Estimates, from a fitted model

Each compound, then its ML-estimated band-gap energy [electronvolts]
Sn$_{0.1}$Cd$_{0.9}$Se: 1.78
TbBrO: 5.28
NaDy(PS$_3$)$_2$: 2.69
ScPK$_{0.3}$H$_{3.7}$O$_6$: 6.54
CrGeSe$_3$: 0.99
Sr$_8$Al$_{10}$N$_{12}$O$_{41}$: 3.71
Na2Ga3Ag0.92Li0.08Se6: 2.22
Y$_2$VCoO$_6$: 1.10
YbSe0.8Mn0.2O3: 2.92
InAs$_{0.94}$O$_{0.06}$: 0.44
KDy0.05Gd0.95S2: 3.73
Nd$_{2.95}$La$_{0.05}$BS$_3$O$_3$: 2.59
Cu$_2$Si$_{0.9}$P$_{0.1}$S$_3$: 2.49
MnSi$_{0.98}$Ge$_{0.02}$N$_2$: 3.55
Sr0.92Ca0.08O: 5.66
Te$_{0.99}$Mo$_{0.01}$O$_2$: 3.50